Y2(CrO4)3 (space group R-3c) was studied in ML-r2SCAN, where its electronic dielectric constant equals 3.18.
Within ML-HSE06, Ag6P4S29 (space group Pnma) is found to have an electronic dielectric constant of 4.88.
Within ML-r2SCAN, Cs2LaNb2O7Cl (space group P21) is found to have an electronic dielectric constant of 3.64.
Within ML-r2SCAN, GaAsO4·H2O (space group P-1, no. 2) is found to have an electronic dielectric constant of 3.03.
B3CsGe (space group R-3m, no. 166) was studied in ML-r2SCAN, where its high-frequency dielectric constant ε∞ (r2SCAN) equals 7.05.
PbSe4Tl2 (space group Cccm, no. 66) was studied in ML-r2SCAN, where its electronic dielectric constant equals 12.1.
Mg2O6TiZr (space group R3, no. 146) was studied in ML-r2SCAN, where its high-frequency dielectric constant ε∞ (r2SCAN) equals 4.35.
Ba8Cr7F40Sb (space group P1, no. 1) was studied in ML-r²SCAN0, where its electronic dielectric constant equals 2.28.
AsLuO4 (space group P21/c, no. 14) was studied in ML-r²SCAN and r²SCAN+rVV10, where its electronic dielectric constant equals 3.53.
Within ML-r2SCAN, AlF5Zn (space group C2/c, no. 15) is found to have a high-frequency dielectric constant ε∞ (r2SCAN) of 2.08.
Br2Cl12Cs3Mg4Rb3 (space group I4/mmm, no. 139) was studied in ML-r2SCAN, where its high-frequency dielectric constant ε∞ (r2SCAN) equals 2.66.
CaCu2In2O6 (space group I4/mmm, no. 139) was studied in ML-HSE06, where its electronic dielectric constant equals 4.46.